According to ML-r²SCAN, YPt2Si (Cmcm) has a ρλ along the most favorable axis of 14 ×10⁻¹⁶ Ω m². At the ML-HSE06+SOC level, the Ge0.96875Si0.03125/Ge heterojunction, coherently strained to (001)-oriented GaAs shows a predicted band gap of Si0.03125Ge0.96875 of 0.7 eV. According to ML-r²SCAN+rVV10 with HSE06 band edges, a tetragonal Nb4O5 (101) contact to orthorhombic ZrO2 (100) (remark: this method failed a lab check) has a φBp of 4.2 eV. According to ML-r²SCAN+rVV10, cubic LaMg3 (111) on top of orthorhombic Ag2GeO3 (011) has a d_min (film–substrate) of 2.0 Å.